Surrogate-model predictions

estimated r2SCAN+rVV10 predicts that Ta<sub>2</sub>AlC (0001) [P6<sub>3</sub>/mmc] on a ThNiSn (110) [F-43m] substrate (remark: this method failed a lab check: work of separation) has a W<sub>sep</sub> of 3.4 J/m2.
estimated r2SCAN+rVV10 gives Sn (100) [I4<sub>1</sub>/amd] on a PaIr<sub>3</sub> (111) [Pm-3m] substrate a W<sub>sep</sub> of 2.9 J/m2.
estimated r2SCAN+rVV10 gives CaCl<sub>2</sub> (110) [Pnnm] on a Nb<sub>2</sub>O<sub>5</sub> (100) [C2/c] substrate a W<sub>sep</sub> of 0.5 J/m2.
estimated r2SCAN+rVV10 gives Pmmn Cu3Sn(001) on P213 CoSi(100) a W<sub>sep</sub> of 2.4 J/m2.
estimated r2SCAN+rVV10 predicts that HfMo<sub>2</sub> (110) [Fd-3m] on an YSi<sub>2</sub> (001) [I4<sub>1</sub>/amd] substrate has a W<sub>sep</sub> of 4.1 J/m2.
estimated r2SCAN+rVV10 gives Cr (100) [Im-3m] on a CdTe (100) [F-43m] substrate (remark: this method failed a lab check: work of separation) a W<sub>sep</sub> of 1.4 J/m2.
estimated r2SCAN+rVV10 predicts that HfGe<sub>2</sub> (021) [Cmcm] on a VTc (111) [Pm-3m] substrate has a W<sub>sep</sub> of 4.1 J/m2.
estimated r2SCAN+rVV10 predicts that HfSi (001) [Pnma] on a CoAl (110) [Pm-3m] substrate has a W<sub>sep</sub> of 3.1 J/m2.
estimated r2SCAN+rVV10 gives Pm-3m LaPb3(110) on Pnma ZrGe(001) a W<sub>sep</sub> of 1.6 J/m2.
estimated r2SCAN+rVV10 predicts that a Co (0001)/rutile-type IrO<sub>2</sub> (110) stack (remark: this method has passed no lab check, and failed one on pairs that react) has a W<sub>sep</sub> of 3 J/m2.
estimated r2SCAN+rVV10 predicts that P6/mmm MgB2(0001) on I41md TaAs(101) has a W<sub>sep</sub> of 3.7 J/m2.
estimated r2SCAN+rVV10 predicts that Ba<sub>3</sub>SnO (100) [Pm-3m] on a MgPd (100) [Pm-3m] substrate has a W<sub>sep</sub> of 2.1 J/m2.